Rough figures, taken from calculations and perturbed at random

1. monoclinic HfO2 (P21/c), In on Hf's site next to Sn on Hf's site: approximate hybrid DFT (HSE06) (remark: the host may rearrange around In_Hf–Sn_Hf(+1); the host may rearrange around In_Hf(+1)) pairing energy for (In$_{\mathrm{Hf}}$–Sn$_{\mathrm{Hf}}$)$^{+}$ from In$_{\mathrm{Hf}}^{+}$ + Sn$_{\mathrm{Hf}}^{0}$ (isolated defects minus complex) -0.23 eV
2. alpha-quartz SiO2 (P3221), vacancy of Si next to interstitial H: approximate hybrid DFT (HSE06) (remark: v_Si(-3) may not be converged) pairing energy for (V$_{\mathrm{Si}}$–H$_{\mathrm{i}}$)$^{2-}$ from V$_{\mathrm{Si}}^{3-}$ + H$_{\mathrm{i}}^{+}$ (isolated defects minus complex) 5.55 eV